Compound; Symmetry; Case; Theory; Ionisation energy [eV]
KSc3Hf2N6; P-3m1; (0001) surface; ML-r²SCAN; 1.21
BiCl2; P63/mmc; (0001) surface; ML-r²SCAN+D4; 6.24